Neural-network predictions for materials that may not exist:

Task: estimate the ML-r2SCAN+rVV10 result for amorphous SiC:H (12 at.% Si, 78 at.% C and 10 at.% H, mass density 2.297 g cm⁻³) (remark: a learned potential made the glass).
Answer: E 221 GPa

Q: What does ML-r2SCAN give for V2LiKO6 (No. 161)?
A: The optical dielectric constant is 3.5.

Q: What does ML-r2SCAN+rVV10 give for the PtTe/SnSe monolayer junction?
A: The work of adhesion W_adh for rigid separation is 0.4 J m-2.

Task: estimate the ML-r2SCAN result for the (001) facet of Al6Ca2P5 (No. 139).
Answer: electron work function 2.9 eV

Task: estimate the ML-r2SCAN result for VLiRb2S4 (No. 160).
Answer: effective mass (holes) 1.7 mₑ

Task: estimate the ML-r2SCAN result for BaPd6Sn4 (P-6m2).
Answer: estimated band-gap energy 0.0 eV

Q: What does ML-r2SCAN give for the (101) facet of CuRhLa4 (No. 11)?
A: The meta-GGA (r2SCAN) adsorption energy for *H is -0.9 eV.

Q: What does ML-HSE06+SOC give for Ga0.5In0.5P/Al0.625In0.375Sb, coherently strained to (001)-oriented GaSb (remark: this method failed a lab check)?
A: The VBO (In0.5Ga0.5P relative to In0.375Al0.625Sb) is -0.5 eV.

Q: What does ML-DD-RSH-CAM give for the Zr_i defect in Mo2ZrN4 (No. 57) (remark: further charges may be stable)?
A: The donor level (+1/0) above Ev is 0.9 eV.

Q: What does ML-r2SCAN give for Cu3F (No. 162) (remark: without LO-TO splitting)?
A: The highest optical phonon frequency at Γ is 356 cm⁻¹.

Task: estimate the ML-r2SCAN+rVV10 result for amorphous Si95Al5 oxynitride with 63% N (remark: a learned potential made the glass).
Answer: formation energy -1.7 eV per atom

Q: What does ML-r2SCAN give for Cs2Zr7C6 (No. 166)?
A: The heat of formation is -0.6 eV per atom.

Q: What does ML-r2SCAN+rVV10 with HSE06 band edges give for Fm-3m ThN(100) on R3m GeTe(11-20) (remark: this method failed a lab check)?
A: The Schottky barrier Φn is 0.4 eV.

Task: estimate the ML-r2SCAN result for amorphous Si49Y44Al7 oxynitride with 37% N (remark: a learned potential made the glass).
Answer: formation energy -2.6 eV per atom

Q: What does ML-HSE06+SOC give for Ga0.9375In0.0625P/Ga0.625Al0.375P, coherently strained to (001)-oriented GaAs (remark: this method failed a lab check)?
A: The CBO (Al0.375Ga0.625P relative to In0.0625Ga0.9375P) is -0.1 eV.

Task: estimate the ML-r2SCAN+rVV10 result for GeW2O8 (No. 5).
Answer: estimated band-gap energy 2.8 eV

Task: estimate the ML-r2SCAN+rVV10 result for the 1T-TaSe2/phosphorene monolayer junction.
Answer: work of adhesion W_adh for rigid separation 0.3 J m-2

Q: What does ML-r2SCAN+rVV10 give for amorphous Bi20As16Se43Te21 (remark: a learned potential made the glass)?
A: The E is 19 GPa.

Q: What does ML-r2SCAN+rVV10 give for bilayer SiP (remark: this method failed a lab check)?
A: The work of separation is 0.25 J m-2.

Task: estimate the ML-r2SCAN and r2SCAN+rVV10 result for HgCdS2 (P3m1).
Answer: total (electronic + ionic) dielectric constant 13

Q: What does ML-r2SCAN give for amorphous SiO2/HfO2 with an oxide layer of 50% P and 50% V (remark: a learned potential made the glass; this method failed a lab check; the HfO2 is largely crystalline)?
A: The change in threshold voltage is -0.39 V.

Q: What does ML-r2SCAN give for GaTi4Te3 (No. 13)?
A: The heat of formation is -0.7 eV per atom.

Q: What does ML-r2SCAN+rVV10 give for P63/mmc TiSe(10-10) on Pnma NiSi(111) (remark: this method failed a lab check)?
A: The work of separation is 1.9 J m-2.

Q: What does ML-r2SCAN+rVV10 give for In(101) on KMgF3(110) (cubic perovskite structure) (remark: this method failed a lab check)?
A: The work of separation is 0.3 J m-2.

Task: estimate the ML-r2SCAN result for YBaK2Se3Br (No. 11).
Answer: modulus of rigidity 17 GPa

Task: estimate the ML-r2SCAN result for Au3Ga on amorphous ZrO2 (remark: a learned potential made the glass).
Answer: work of adhesion Wad for rigid separation 1.0 J m-2

Task: estimate the ML-r2SCAN result for the (10-14) facet of Zn8PtCa3 (No. 166).
Answer: meta-GGA (r2SCAN) adsorption energy for *H -0.4 eV

Q: What does ML-r2SCAN and r2SCAN+rVV10 give for Zn2GeSiAs4 (No. 82)?
A: The optical dielectric constant is 12.

Q: What does ML-r2SCAN give for a neutral O vacancy in Cu3Zn2O5 (P-4m2) (O-rich)?
A: The energy of formation is 2.6 eV.

Task: estimate the ML-r2SCAN result for an amorphous SiO2/HfO2 gate stack with 50% Eu–50% Y oxide dipole layer (remark: a learned potential made the glass; this method failed a lab check; the HfO2 is largely crystalline).
Answer: change in threshold voltage -0.42 V

Task: estimate the ML-RPBE result for the (001) surface of SrS8NbIr26AlO5 (I4mm).
Answer: DFT-RPBE OH adsorption energy 0.3 eV

Task: estimate the ML-r2SCAN result for Pb2Pt (No. 140).
Answer: electron-phonon resistivity at 300 K 34 uOhm cm